Neural-network predictions for known or invented materials (not first-principles results)

According to ML-DFT (r2SCAN), copper indium hafnium selenide (CuInHfSe3) (space group P-43m, no. 215) has a minimum lattice thermal conductivity κ_min of 0.398 W/(m·K).

According to ML-hybrid DFT (HSE06), potassium magnesium indium chloride (K2Mg2InCl7) (space group I4/mmm, no. 139) has a normal-incidence reflectance below the band gap of 0.0678.